Values estimated by a neural network for real and hypothetical materials (not simulated directly)

When TlAl(SO₄)₂ in No. 164 is calculated with ML-DFT (r2SCAN), the m_h is 3.5 m0.
When ZnMnV₂O₇ in No. 14 is calculated with ML-r2SCAN+U, the m_h is 10.4 m0.
When LiCuPO4 in P212121 is calculated with ML-DFT (r2SCAN), the m_h is 9.8 m0.
When CuHfMn₂O₇ in No. 5 is calculated with ML-r2SCAN+U, the m_h is 3.9 m0.